Machine-learning estimates, not calculations

Crystal  Functional  Remark  Interfacial work of separation [J/m2]
Ir(001) on PdSi(111) (MnP structure)  ML-estimated r2SCAN+rVV10  this method has passed no lab check, and failed one on pairs that react  4.66
TaN(10-10) [P-62m] on top of hexagonal K<sub>3</sub>As(10-10)  ML-estimated r2SCAN+rVV10  this method failed a lab check: work of separation  1.53
I4/mmm TaNi2(110) on C2/m Ni3Sn4(20-1)  ML-estimated r2SCAN+rVV10  -  3.24
R-3m PtTe(0001) on Pnma ZrGe(001)  ML-estimated r2SCAN+rVV10  -  1.4
bcc Mo(100) on top of hexagonal FeSn(20-21)  ML-estimated r2SCAN+rVV10  -  3.51
tetragonal BaTe<sub>2</sub>(112) on top of tetragonal K<sub>2</sub>PdCl<sub>4</sub>(201)  ML-estimated r2SCAN+rVV10  -  0.32
Cmcm CrB(111) on C2/m NbAs2(001)  ML-estimated r2SCAN+rVV10  -  3.45
Pmmn Ag3Sn(001) on Pnma Ni2Si(001)  ML-estimated r2SCAN+rVV10  -  2.59